Q: What does ML-r2SCAN with HSE06 band edges give for a ZrVSi contact to 4H-SiC (0001) (remark: this method failed a lab check)?
A: The electron barrier is 1.32 eV.

Q: What does ML-r2SCAN with HSE06 band edges give for Lu5Si3 on ZnS(110) (remark: this method failed a lab check)?
A: The electron barrier is 0.84 eV.